# Predictions of a model fitted to DFT for real and hypothetical materials

crystal; space group; theory; remark; result
AgIn3O5; No. 33; ML-DFT (r2SCAN); without LO-TO splitting; highest optical phonon frequency at Γ 655 1/cm
STe; F-43m; ML-DFT (r2SCAN); -; bulk modulus K 28 GPa
junction between InP0.4375As0.5625 and In0.5625Al0.3125Ga0.125P, pseudomorphic on In0.25Al0.75As0.25Sb0.75(001); -; ML-HSE06 with spin–orbit coupling; this method failed a lab check; band offset VBM(InAs0.5625P0.4375) − VBM(In0.5625Al0.3125Ga0.125P) 0.1 eV
Zn3Al2Te6; No. 12; ML-DFT (r2SCAN); -; rigidity modulus 17 GPa